Machine-learning estimates, not calculations

Calculations on cubic cobalt aluminide (100) on an orthorhombic Pd3S (001) substrate with estimated r2SCAN+rVV10 yield a work of separation per unit area of 3.8 J m⁻².
Calculations on hexagonal technetium (0001) on a titanium dioxide (110) [P4_2/mnm] substrate with estimated r2SCAN+rVV10 (remark: this method failed a lab check: work of separation) yield a work of separation per unit area of 1.7 J m⁻².
Calculations on cubic iron (100) on a cubic Cu3Au (100) substrate with estimated r2SCAN+rVV10 yield a work of separation per unit area of 3.4 J m⁻².
With estimated r2SCAN+rVV10, we obtain for Fm-3m Pt(100) on P-43m Cu3TaTe4(100) (remark: this method failed a lab check: work of separation) a work of separation per unit area of 1.8 J m⁻².
With estimated r2SCAN+rVV10, we obtain for hexagonal tungsten carbide (10-11) on a hexagonal YGa2 (11-20) substrate a work of separation per unit area of 3.1 J m⁻².
With estimated r2SCAN+rVV10, we obtain for pyrite-type palladium diarsenide (111) on a cubic iridium (111) substrate a work of separation per unit area of 3.4 J m⁻².
Calculations on cubic cobalt aluminide (100) on a hexagonal gadolinium indate (10-10) substrate with estimated r2SCAN+rVV10 (remark: this method failed a lab check: work of separation) yield a work of separation per unit area of 2.7 J m⁻².
With estimated r2SCAN+rVV10, we obtain for Fm-3m Fe3Al(100) on I41md TaAs(103) a work of separation per unit area of 3.1 J m⁻².
Calculations on tetragonal V8N (100) on a hexagonal Zr3Al3C5 (0001) substrate with estimated r2SCAN+rVV10 yield a work of separation per unit area of 3.6 J m⁻².
Calculations on cubic iron(II,III) oxide (100) on a tetragonal BaCu2O2 (001) substrate with estimated r2SCAN+rVV10 (remark: this method failed a lab check: work of separation) yield a work of separation per unit area of 1.5 J m⁻².
Calculations on I4/mmm Pa(110) on Fm-3m PaAs(100) with estimated r2SCAN+rVV10 yield a work of separation per unit area of 2.7 J m⁻².
With estimated r2SCAN+rVV10, we obtain for Fm-3m Co2MnSn(111) on Pm-3n V3Sb(100) a work of separation per unit area of 4.8 J m⁻².